tetragonal SmSF(001)/tetragonal AgAlS2(101) heterostructure
functional: ML-r2SCAN+rVV10 with HSE06 band edges
remark: 4f levels left out
valence band offset of SmSF with respect to AgAlS2: -0.82 eV

rhombohedral LaAlO3(0001)/hexagonal MoSe2(0001) heterostructure
functional: ML-r2SCAN+rVV10 with HSE06 band edges
valence band offset of LaAlO3 with respect to MoSe2: -1.96 eV

orthorhombic BaCeO3(010)/tetragonal Cu2CdSiTe4(001) heterostructure
functional: ML-r2SCAN+rVV10 with HSE06 band edges
valence band offset of BaCeO3 with respect to Cu2CdSiTe4: -1.56 eV

orthorhombic Rb2PtS2(001)/trigonal GeO2(10-10) heterostructure
functional: ML-r2SCAN+rVV10 with HSE06 band edges
valence band offset of Rb2PtS2 with respect to GeO2: 4.17 eV

tetragonal LaOF(100)/tetragonal AlGaAs2(100) [zincblende (110)] heterostructure
functional: ML-r2SCAN+rVV10 with HSE06 band edges
valence band offset of LaOF with respect to AlGaAs2: -3.42 eV

Cmc21 Bi2GeO5(110) on I-42d MgGeAs2(110)
functional: ML-r2SCAN+rVV10 with HSE06 band edges
valence band offset of Bi2GeO5 with respect to MgGeAs2: -2.60 eV

cubic MgS(100)/cubic BaO(100) heterostructure, fit 2
functional: ML-r2SCAN+rVV10 with HSE06 band edges
valence band offset of MgS with respect to BaO: 0.42 eV

Im-3 IrP3(100) on P-42m AgIn5Se8(001)
functional: ML-r2SCAN+rVV10 with HSE06 band edges
valence band offset of IrP3 with respect to AgIn5Se8: 1.13 eV

cubic CaSe(100)/monoclinic GdTaO4(010) heterostructure
functional: ML-r2SCAN+rVV10 with HSE06 band edges
remark: 4f levels left out
valence band offset of CaSe with respect to GdTaO4: 3.40 eV

cubic NaCl(100)/trigonal SiO2(10-10) heterostructure
functional: ML-r2SCAN+rVV10 with HSE06 band edges
valence band offset of NaCl with respect to SiO2: 0.92 eV

orthorhombic Ca3Ti2O7(100)/cubic Si(111) heterostructure
functional: ML-r2SCAN+rVV10 with HSE06 band edges
valence band offset of Ca3Ti2O7 with respect to Si: -3.25 eV

cubic AgCl(100)/cubic CoAl2O4(100) heterostructure
functional: ML-r2SCAN+rVV10 with HSE06 band edges
valence band offset of AgCl with respect to CoAl2O4: 0.02 eV

Fm-3m PbSe(100) on Pm-3m BaSnO3(100)
functional: ML-r2SCAN+rVV10 with HSE06 band edges
valence band offset of PbSe with respect to BaSnO3: 2.60 eV

cubic KMgF3(100)/GaSe(0001) (P-6m2) heterostructure
functional: ML-r2SCAN+rVV10 with HSE06 band edges
valence band offset of KMgF3 with respect to GaSe: -3.68 eV

I41/amd TiO2(112) on Pmn21 AgCu2PS4(010)
functional: ML-r2SCAN+rVV10 with HSE06 band edges
valence band offset of TiO2 with respect to AgCu2PS4: -2.49 eV

I-42m Ag2BaGeS4(100) on Ia-3 Tm2O3(110)
functional: ML-r2SCAN+rVV10 with HSE06 band edges
remark: 4f levels left out
valence band offset of Ag2BaGeS4 with respect to Tm2O3: 2.35 eV